# Surrogate-model predictions (not calculations)

Calculations on monoclinic BaCs2RuF8 (space group P2/m) with ML-HSE06 yield an estimated electronic band gap of 2.68 eV.

With ML-r2SCAN, we obtain for trigonal Zr10Sc9Zn8Cu5Pd6 (space group P-3m1) a plasma frequency ω_p of 1.87 eV.

Calculations on YCo4Ni6 (space group P6/mmm) with ML-r2SCAN yield an elastic shear modulus of 76 GPa.

With ML-r²SCAN+rVV10, we obtain for orthorhombic CsNbWO5F2 (space group Pmm2) a ΔE_f of -2.85 eV/atom.

Calculations on monoclinic Mn2SiF8 (space group C2/m) with ML-HSE06 yield an estimated electronic band gap of 6.17 eV.

With ML-r2SCAN, we obtain for orthorhombic NbNiZn2 (space group Pma2) a plasma frequency ω_p of 4.11 eV.

With ML-r²SCAN with hybrid band edges, we obtain for the amorphous Ti0.5Zr0.5O1.71N0.19/4H-SiC insulator-semiconductor interface (remark: a learned potential made the glass; this method failed a lab check) a conduction band discontinuity (barrier for electrons) of -0.44 eV.

Calculations on monoclinic AlGa3N4(010) [wurtzite (11-20)] contacted by orthorhombic YSi(010) with ML-r²SCAN+rVV10 with HSE06 band edges (remark: this method failed a lab check) yield a Φ_Bn of 1.28 eV.